Every entry in this file is a machine-learned estimate of what the listed functional would return, not a calculated or measured result. Some random noise has been added.

The short answer is that the ML-estimated r2SCAN+rVV10 relaxed separation work (lower of the values for leaving the impurity on the film or on the substrate) for In(101) bonded to TeO2(101) (paratellurite structure) with H impurities at 1.4e15 cm⁻² in between (remark: this method failed a lab check: a work of adhesion's change between two substrates) is 0.5 J/m².
Within the ML-estimated HSE06 approximation, the binding energy (cost of moving the two defects far apart, all species neutral) for the O interstitial with the Al interstitial as its nearest neighbour in Hf0.5Zr0.5O2 in hafnia's polar orthorhombic form, with Hf and Zr in alternate (001) planes takes the value 5.0 eV.
The ML-estimated r2SCAN+rVV10 number for the relaxed work of separation (impurity left on the energetically preferred surface) of Mo(110) on HfO2(111) (baddeleyite structure) with 2.1 atoms of H per square nanometre where the two meet (remark: this method failed a lab check: a work of adhesion's change between two substrates) is 1.5 J/m2.
Property: energy of segregation (dopant at the optimal interface site minus dopant in the semiconductor); system: a substitutional Se atom in the interfacial region of Zr5Te4/Si(110) (remark: an idealized interface); ML-estimated r2SCAN value: -2.66 eV.
